crystal  space group  case  theory  remark  result
Si$_{0.54}$Ta$_{0.46}$O$_{1.138}$N$_{0.728}$ glass  -  -  an ML model of a learned potential  -  mass density (ρ) 5.2 g/cm³
CaV2O6  C2/m  interstitial H  ML-r²SCAN with HSE06 band edges  further charges may be stable  ε(1+/0) − E$_v$ 2.8 eV
bilayer BiS3  -  -  ML-r²SCAN+rVV10  this method failed a lab check  W$_{sep}$ 0.31 J/m2
Mn$_4$Al$_6$O$_{13}$  I-43m, cubic  -  ML-r²SCAN+U and HSE06  -  static dielectric constant ε$_0$ 6.3
(103) LaRu$_2$B$_2$ surface  I4/mmm, tetragonal  -  ML-r²SCAN  -  E$_{surf}$ 1.8 J/m2
Ir (001)/α-silicon nitride-structured Si$_3$N$_4$ (0001) interface  -  -  ML-r²SCAN+rVV10 with HSE06 band edges  -  n-type Schottky barrier 4.3 eV
CuGa2 on Ga2AsSb(001)  -  -  ML-r²SCAN with HSE06 band edges  this method failed a lab check  n-type Schottky barrier 0.2 eV
CaS (100)/ScPdSb (110)  -  -  ML-r²SCAN+rVV10 with HSE06 band edges  -  ΔE$_v$ (CaS relative to ScPdSb) -2.8 eV
(GeO$_2$)$_{0.79}$(SnO$_2$)$_{0.15}$(MgO)$_{0.06}$ glass  -  -  an ML model of a learned potential  -  mass density (ρ) 3.4 g/cm³
KNaCeBr$_6$  P4$_2$nm, tetragonal  -  ML-r²SCAN+rVV10  -  average electron effective mass 48 m_0
YScAl$_4$O$_9$  I-42m, tetragonal  -  ML-r²SCANh  -  static dielectric constant ε$_0$ 18
amorphous Co62Nb17Ni10Mo11  -  -  ML-r²SCAN  a learned potential made the glass  mass density (ρ) 9.1 g/cm³
LiPb3SiS4Br3  P3m1  (11-20) surface  ML-r²SCAN  -  E$_{vac}$ − E$_{VBM}$ 6.0 eV
Na$_2$YNpSe$_4$  P2/m, monoclinic  -  ML-r²SCAN+rVV10  -  ΔH$_f$ -1.9 eV atom⁻¹
Ti$_9$Mn$_2$AgC$_9$  Imm2, orthorhombic  -  ML-r²SCAN  -  ΔH$_f$ -0.7 eV atom⁻¹
amorphous Ti51Zn22W16Si11 oxide  -  -  ML-r²SCAN  a learned potential made the glass  zero-frequency dielectric constant 18
Ba$_2$RuO$_4$  Pbca, orthorhombic  paired Ba-on-Ru and Ru-on-Ba antisites, charge: 0  ML-r²SCAN  -  formation energy of a close antisite pair 5.0 eV
Ti6CdN  Pm-3  (210) surface  ML-r²SCAN  -  E$_{surf}$ 2.1 J/m2
La$_3$In$_7$Ir$_4$  C2/m, monoclinic  -  ML-r²SCAN  -  plasma frequency 3.1 eV
Ba4CaSiS7  P21/c  (010) surface  ML-r²SCAN  -  E$_{vac}$ − E$_{VBM}$ 3.8 eV
HfO(SeO$_3$)  C2/c, monoclinic  -  ML-r²SCAN  without LO-TO splitting  ω$_{max}$(Γ) 902 cm⁻¹
VSe$_2$/ML α-In$_2$Se$_3$ (tetrahedral In down)  -  -  ML-r²SCAN+rVV10  -  rigid work of separation 0.2 J/m2
Mg2Ru12P7  P-6  -  ML-r²SCAN  -  ΔH$_f$ -0.6 eV atom⁻¹
TiSi$_2$ (111) [Fddd] with a monoclinic Ga$_2$O$_3$ (100) overlayer  -  -  ML-r²SCAN+rVV10  this method failed a lab check  ideal work of separation 0.7 J/m2
(021) V$_2$In$_4$Te$_3$O$_{12}$ surface  Cmce, orthorhombic  from the bulk band edges  ML-r²SCAN+rVV10  -  E$_{vac}$ − E$_{VBM}$ 5.1 eV
Tl2RuCl6  I4/mmm, no. 139  -  ML-HSE  -  estimated E$_{gap}$ 1.6 eV
crystalline Ta$_3$MoC$_4$ deposited on a-HfSiO$_4$  -  -  ML-r²SCAN  a learned potential made the glass  unrelaxed work of adhesion 1.2 J/m2
interface between LaNi$_3$ and GaAs (100)  -  -  ML-r²SCAN with HSE06 band edges  this method failed a lab check  n-type Schottky barrier 0.3 eV
CrV$_2$O$_5$  Cmcm, orthorhombic  -  ML-r²SCAN+U  without LO-TO splitting  ω$_{max}$(Γ) 767 cm⁻¹
tin(IV) iodate (Sn(IO$_3$)$_4$)  P-1, triclinic  tellurium on the tin site ($\mathrm{Te_{Sn}}$)  ML-HSE  further charges may be stable  ε(1+/0) − E$_v$ 2.1 eV
K$_2$TlLaF$_8$  C2, monoclinic  -  ML-HSE  -  estimated E$_{gap}$ 5.2 eV
BF$_3$ (01-12) [R-3c] with a SrS$_2$ (100) overlayer, coincidence cell 2  -  -  ML-r²SCAN+rVV10  this method failed a lab check  ideal work of separation 0.6 J/m2